Crystal	Space group	Method	Predicted VBM–CBM gap [eV]
Li$_{2}$Sc$_{2}$SiGeS$_{8}$	R$\bar{3}$m, rhombohedral	ML-r2SCAN	0.40
BiSb$_{3}$P$_{4}$Ir$_{4}$	P2$_{1}$/c, monoclinic	ML-r2SCAN	0.49
Mg4NiIn	C2/c	ML-r2SCAN	0.00
Ba$_{2}$AuCa$_{5}$	Amm2, orthorhombic	ML-r2SCAN	0.00